Estimates from a network trained on simulations.

compound	symmetry	method	ΔH_f [eV per atom]
tetragonal Ba2ZrIn2GeRh2	I-4m2	ML-r2SCAN	-0.60